Rough figures, taken from calculations and perturbed at random

| Formula | Space group | System | Theory | Remark | Result |
|---|---|---|---|---|---|
| HfO2 | - | Nb_Hf–V_Hf pair in the -3 charge state, polar orthorhombic | approximate r2SCAN | The r2SCAN search in the smaller supercell gave a path whose top lies 0.3 eV above this path's highest saddle in that same cell | migration barrier (along [0 0 1]) 2.61 eV |
| diamond cubic Si | Fd-3m | one Ga atom in place of a host Si atom adjacent to an extra Cr atom between lattice sites | approximate HSE06 | - | binding energy associated with Ga_Si(-1) + Cr_i(+1) + h⁺ → Ga_Si–Cr_i(+1) 0.48 eV |